Estimates from a network trained on simulations for real and hypothetical materials.

compound, space group, system, theory, remark, result
orthorhombic SeO (selenium monoxide), #33, (010) facet, ML-r2SCAN+rVV10, -, surface energy γ 0.22 J m⁻²
amorphous SnAlGaZnOx (Sn:Al:Ga:Zn = 53:19:19:9), -, -, ML-r2SCAN meta-GGA, a learned potential made the glass, static relative permittivity 13.1